compound, space group, method, luminous transmittance of a 10 nm thick film [%]
Y11Au4In9, Cmmm, ML-r2SCAN meta-GGA, 24.2
Zr2MgNi4Sn3, P1, ML-r2SCAN meta-GGA, 26.0
VCu4Au5, P4/mmm, ML-r2SCAN meta-GGA, 27.5
CaY4Cu5, P4/mmm, ML-r2SCAN meta-GGA, 52.6
AgRh12Ge3, P4/mmm, ML-r2SCAN meta-GGA, 14.8
Hf2NiBiAs2, P1, ML-r2SCAN meta-GGA, 25.6
Sr6Al9Ni2Ir, I-4m2, ML-r2SCAN meta-GGA, 28.5
Sr2Pd4Zn3Si, P-4m2, ML-r2SCAN meta-GGA, 35.7
PrCu2S2, I4/mmm, ML-r2SCAN meta-GGA, 53.3
Ca2TiPt3, Immm, ML-r2SCAN meta-GGA, 30.0
PtZrZn6, P4/mmm, ML-r2SCAN meta-GGA, 26.0
Y3TaS2, Immm, ML-r²SCAN+rVV10, 36.7
LaAl, Pbcm, ML-r2SCAN meta-GGA, 18.4
Zn4Ga3Co12Ni4N, P4/mmm, ML-r2SCAN meta-GGA, 25.0
SrFeAl9, P63/mmc, ML-r2SCAN meta-GGA, 12.7
Ru4Rh2Pt3, C2/m, ML-r2SCAN meta-GGA, 8.8
Sc2AuZn, P4/mmm, ML-r2SCAN meta-GGA, 38.7
CaNi2Si3, C2/m, ML-r2SCAN meta-GGA, 28.0
Nb2NiAu, P4/mmm, ML-r2SCAN meta-GGA, 24.1
Ca2ZrRh2, R3m, ML-r2SCAN meta-GGA, 35.0
YPd2Au5, Pbam, ML-r2SCAN meta-GGA, 28.5
Y4SiGe4Mo3Pt4, P4/mmm, ML-r2SCAN meta-GGA, 22.0
NiGa3Y2Se6, C2/m, ML-r²SCAN+rVV10, 51.4
Sr2SnP, Im-3m, ML-r2SCAN meta-GGA, 51.9
TcN, P-6m2, ML-r2SCAN meta-GGA, 24.5
MgVRh2, Fm-3m, ML-r2SCAN meta-GGA, 15.9
In2Nb5, R-3m, ML-r2SCAN meta-GGA, 18.5
AgMn2Rh3, P6/mmm, ML-r2SCAN meta-GGA, 19.7
Sr10Ti2Mn4Al3Pd6, I4mm, ML-r2SCAN meta-GGA, 36.9
YCu5Si, P4/mmm, ML-r2SCAN meta-GGA, 34.7
Pt2CuGa, P4/mmm, ML-r2SCAN meta-GGA, 20.6
LaZrMn2Ge2, P-3m1, ML-r2SCAN meta-GGA, 27.2